{"formula": "KO2Tl", "sg": "R-3m", "case": "O-site F", "xc": "ML-HSE06 hybrid DFT", "remark": "further charges may be stable", "transition level above valence band (+1/0) [eV]": 2.06}
{"formula": "AlLa2Ta3", "sg": "I4/mmm", "xc": "ML-r2SCAN meta-GGA", "bulk modulus [GPa]": 72}
{"formula": "Y4In2W3O15", "sg": "Pc", "xc": "ML-r2SCAN meta-GGA", "hole mass [m_e]": 5.3}
{"formula": "face-centered cubic Rh", "case": "dilute Cu dopant", "xc": "ML-r2SCAN meta-GGA", "heat of solution from its element [eV]": 0.30}
{"formula": "C4H2O3", "sg": "P212121", "xc": "ML-r2SCAN+rVV10", "estimated band gap [eV]": 3.28}
{"formula": "Ti(10-10)/ML ZrSe2 contact", "xc": "ML-r2SCAN+rVV10 with HSE06 band edges", "remark": "this method failed a lab check", "electron barrier [eV]": 0.48}
{"formula": "(101) Au3CaGa2 surface", "sg": "Pnma", "xc": "ML-r2SCAN meta-GGA", "work function [eV]": 3.79}
{"formula": "MgS1−xTex (x = 0.5625)–InAs1−xPx (x = 0.0625) heterointerface, (001) orientation, at the in-plane lattice constant of MgSe0.625Te0.375", "xc": "ML-HSE06+SOC", "remark": "this method failed a lab check", "hole barrier from the first layer into the second [eV]": -0.90}